# Learned estimates of DFT results for materials that may not exist

Formula; Space group; System; Theory; Remark; Electron affinity [eV]
tetragonal ordered CdTe₀.₇₅S₀.₂₅; P-4m2; (001)-oriented surface, from the bulk band edges; ML-r2SCAN+rVV10; -; 4.34
NaSm2IrO6; P21/c; (010) surface, from the bulk band edges; ML-HSE06 hybrid DFT; 4f levels left out; 3.84
V2Mg2O7; Cmc21; (010) surface, from the bulk band edges; ML-HSE06 hybrid DFT; -; 4.83
stannite Cu₂CoSiS₄; -; (001)-oriented surface, from the bulk band edges; ML-r2SCAN meta-GGA; -; 4.03